Estimated by a model fitted to DFT

Formula, Space group, System, Functional, Result
bixbyite In2O3, -, silicon–iron complex (Si_{In}–Fe_{i}), ML-HSE06, E_bind (positive = bound) for neutral pair from neutral constituents 0.54 eV
wurtzite AlN, -, magnesium–nitrogen complex (Mg_{Al}–N_{i}), estimated HSE06, E_bind (positive = bound) for (Mg_{Al}-N_{i}) (q = +1) formed from Mg_{Al} (q = 0) + N_{i} (q = +1) 1.46 eV
beta-Ga2O3, C2/m, N on O's site next to interstitial O, ML-HSE06, E_bind (positive = bound) for (N_{O}-O_{i}) (q = -1) formed from N_{O} (q = -1) + O_{i} (q = 0) 0.58 eV
cubic Y2O3, #206, niobium–zirconium complex (Nb_{Y}–Zr_{Y}), ML-predicted HSE06, E_bind (positive = bound) for neutral pair from neutral constituents 0.26 eV
wurtzite GaN, P63mc, Al on Ga's site next to Hf on Ga's site, ML-predicted HSE06, E_bind (positive = bound) for neutral pair from neutral constituents 0.02 eV
3C-GaP, -, iodine–nitrogen complex (I_{P}–N_{i}), ML-HSE06, E_bind (positive = bound) for Fermi energy at the conduction band edge 0.47 eV
rock salt MgO, -, gallium–strontium complex (Ga_{Mg}–Sr_{Mg}), ML-predicted HSE06, E_bind (positive = bound) for neutral pair from neutral constituents 0.14 eV
sinoite (Si2N2O), -, hafnium–hydrogen complex (Hf_{Si}–H_{i}), surrogate HSE06, E_bind (positive = bound) for neutral pair from neutral constituents 0.45 eV